ML estimates for materials that may not exist (not first-principles results).

[ML-r²SCAN] InKO2 (Pna21): shear modulus G = 16.6 GPa
[ML-r2SCAN+rVV10 with HSE06 band edges] film of P6/mmm NbAu2 (10-10) on Fd-3m CoCr2O4 (100) (remark: this method failed a lab check): barrier height ΦBn = 1.88 eV
[ML-r2SCAN+rVV10] non-crystalline Ge0.51Te0.35Se0.14 (remark: a learned potential made the glass): Young's modulus = 30.7 GPa
[ML-r2SCAN+D4] SiAsS (P-1), (0 0 1)-oriented surface: valence band maximum below the vacuum level = 5.61 eV
[ML-r2SCAN+rVV10] KYSn4S10 (C2/m): K0 = 30.8 GPa
[ML-r²SCAN] Co3Zr (Cmcm), (1 1 0)-oriented surface: surface energy γ = 2.20 J/m2
[ML-DD-RSH-CAM] Y3Ga5O12 (Ia-3d), Zr on Y's site (remark: further charges may be stable): transition level ε(0/+) measured from the VBM = 5.72 eV
[ML-HSE] Pd2SeS (Pmc21), (0 1 0)-oriented surface, from the bulk band edges: valence band maximum below the vacuum level = 6.16 eV